4H-SiC–a-Lu0.6Al0.4O1.5 interface by ML-r²SCAN with hybrid band edges (remark: a learned potential made the glass; this method failed a lab check) => conduction band offset (Lu0.6Al0.4O1.5 relative to 4H-SiC) 0.56 eV